ML-DD-r²SCANH with spin-orbit coupling gives tetragonal ZnMg₃Ca₂Cs₆As₆ (space group P4̄m2) a predicted band gap of 1.90 eV.